These calculated values have been blurred a little, so none is exact.

The approximate DFT (r2SCAN) impurity energy in bulk Si0.75Ge0.25 relative to bulk silicon for Pb_Ge or Pb_Si at the Si0.75Ge0.25/Si(110) interface (1.19×10¹⁴ per cm²) (remark: the alloy is an ordered stand-in) is about 0.02 eV.
The entry for the C_O-Al_Si complex in alpha-quartz silica (P3_221) (remark: Al_Si–C_O(0) has rearranged away from the named sites) records the approximate hybrid DFT (HSE06) E_bind for neutral defects (positive = bound) as about 2.35 eV.
According to approximate DFT (r2SCAN), the energy of segregation from the silicon interior to the interface for Bi_Ge or Bi_Si at the Si0.75Ge0.25/Si(001) interface (1.69×10¹⁴ per cm²) (remark: the alloy is an ordered stand-in) equals about -0.02 eV.
Approximate DFT (r2SCAN) ε(−/2−) − Ev for the V_Zn-Ag_Zn complex in B4 zinc oxide: 0.53 eV.
